{"formula": "cubic TbHg(100) on rhombohedral ZnSnF6(01-12)", "xc": "ML-r2SCAN+rVV10", "remark": "this method failed a lab check", "work of separation W_sep [J/m2]": 4.87}
{"formula": "hexagonal InN(11-20) on cubic GaAs(100), coincidence cell 2", "xc": "ML-r2SCAN+rVV10", "remark": "this method failed a lab check", "work of separation W_sep [J/m2]": 1.82}